Properties predicted by machine learning for known or invented materials (not first-principles results):

ML-DFT (r2SCAN) run on yttrium neodymium magnesium oxide YNdMgO4 (#11), (010) surface plane finished: adsorption energy of F by r2SCAN = -0.01 eV
ML-DFT (r2SCAN) run on C14H18O4 (001) (#4) finished: ionization potential = 5.36 eV
ML-DFT (r2SCAN) run on Nb3Te4 in contact with Si(001), with As segregation finished: interface energy = 0.82 J/m²
ML-r²SCAN with HSE06 band edges run on Pd3Sn in contact with InAlP2(001) (remark: this method failed a lab check) finished: electron barrier = 1.20 eV
ML-r²SCAN+rVV10 with HSE06 band edges run on Hf5Si3(10-10)/SiS2(010), fit 3 (remark: this method failed a lab check) finished: electron barrier = 1.92 eV
ML-r²SCAN+rVV10 run on amorphous 32.8Nb2O5-50.7TeO2-16.4Y2O3 (mol%) (remark: a learned potential made the glass) finished: Young's modulus = 66 GPa
ML-r²SCAN with HSE06 band edges run on NaCs3SiO4 (I41/a), Cs on Si's site (remark: further charges may be stable) finished: transition level above valence band (+1/0) = 1.40 eV
ML-hybrid DFT (HSE06) run on rubidium aluminum titanium oxide RbAlTiO4 (#33), substitutional Mg impurity at the Rb site (remark: further charges may be stable) finished: transition level above valence band (0/-1) = 5.67 eV
ML-HSE06 with spin–orbit coupling run on InAsSb (Sb fraction 0.0625)/In0.25Al0.3125Ga0.4375As0.375P0.625 heterojunction on a (001) InP substrate (remark: this method failed a lab check) finished: electron barrier from the first layer into the second = 0.84 eV
ML-hybrid DFT (HSE06) run on C8H8SrBrO9 (#2) finished: estimated band gap = 3.54 eV
an ML model of a dielectric-dependent hybrid with spin–orbit coupling run on β-AlGaO3/β-AlIn0.25Ga0.75O3 heterojunction on a (001) β-Al0.75Ga1.25O3 substrate (remark: this method failed a lab check) finished: electron barrier from the first layer into the second = -0.44 eV
ML-r²SCAN with HSE06 band edges run on Sn2Se3 (Pnma), interstitial Se (remark: further charges may be stable) finished: transition level above valence band (0/-1) = 0.70 eV